# Properties predicted by machine learning (not simulated directly)

Within ML-r²SCAN, NbRhAl (space group Imma) is found to have a modulus of rigidity (G) of 110 GPa.
Ba6Zn12CrIn5 (space group P1) was studied in ML-r²SCAN, where its mean linear CTE at 300 K equals 20.0 ×10⁻⁶ K⁻¹.